Surrogate-model predictions

Within ML-estimated r2SCAN+rVV10, ErMg(110) on a CuAlS2(101) substrate (remark: this method failed a lab check: work of separation) is found to have a work of separation of 2.1 J/m².
SiGe(110) on an OsSi(110) substrate was studied in ML-estimated r2SCAN+rVV10, where its work of separation equals 2.9 J/m².
Within ML-estimated r2SCAN+rVV10, Ti3AlN(111) on a RuSb2(010) substrate (remark: this method failed a lab check: work of separation) is found to have a work of separation of 2.6 J/m².
Within ML-estimated r2SCAN+rVV10, Ni(110) on a monoclinic BiVO4(110) substrate (remark: this method failed a lab check: work of separation) is found to have a work of separation of 1.4 J/m².
P-3m1 Sb2Te(0001) on Cmcm HfSi2(001) was studied in ML-estimated r2SCAN+rVV10, where its work of separation equals 0.8 J/m².
I-42d CuAlSe2(110) on R-3 TiNb3O6(10-11) was studied in ML-estimated r2SCAN+rVV10, where its work of separation equals 1.2 J/m².
TbVO4(100) on a Cu2ZnSiS4(010) substrate was studied in ML-estimated r2SCAN+rVV10, where its work of separation equals 0.8 J/m².
Within ML-estimated r2SCAN+rVV10, Nb4O5(201) on a CuBS2(101) substrate (remark: this method failed a lab check: work of separation) is found to have a work of separation of 1.2 J/m².
PdCoO2(0001) on a Fe3Si(111) substrate was studied in ML-estimated r2SCAN+rVV10, where its work of separation equals 4.7 J/m².
ZrGe(010) on a c-BN(100) substrate was studied in ML-estimated r2SCAN+rVV10 (remark: this method failed a lab check: work of separation), where its work of separation equals 2.6 J/m².
Within ML-estimated r2SCAN+rVV10, AgGaTe2(101) on a RbO(011) substrate is found to have a work of separation of 0.3 J/m².
Within ML-estimated r2SCAN+rVV10, CrSBr(001) on a Te3SeO8(001) substrate is found to have a work of separation of 0.2 J/m².